Output of a DFT surrogate for possibly hypothetical materials (not calculations):

Compound & Space group & Functional & Formation energy [eV/atom] \\
\hline
NiAl2S4 & C2/m & ML-r2SCAN meta-GGA & -1.01 \\
Zn7Mg22SiS31 & P-43m, #215 & ML-r2SCAN+rVV10 & -1.43 \\
ZnPtIrTi & F-43m, #216 & ML-r2SCAN meta-GGA & -0.75 \\
LaSc4SiNi3C11 & P6/mmm, #191 & ML-r2SCAN meta-GGA & -0.37 \\
CuBiOBr2 & P4/nmm, #129 & ML-HSE06+D3 & -0.80 \\
ZnAg2GeTe4 & I-42m, #121 & ML-r2SCANh & -0.24 \\
C8H8N2O & P-1 & ML-HSEsol & -0.11 \\
AlLaN2 & Pna21, #33 & ML-r2SCAN meta-GGA & -1.48 \\